Surrogate-model predictions

compound, space group, case, functional, remark, result
baddeleyite-type hafnium dioxide, -, complex of Li in an interstitial position and a Si-for-Hf substitution, ML-HSE06, -, binding energy (> 0 is attractive) for Fermi level at the conduction band minimum 0.91 eV
4H-silicon carbide, "P6_3mc, hexagonal", complex of a Sb-for-C substitution and a F-for-C substitution, ML-estimated HSE06, shallow levels aren't counted, E(2+/4+) - E_VBM 0.27 eV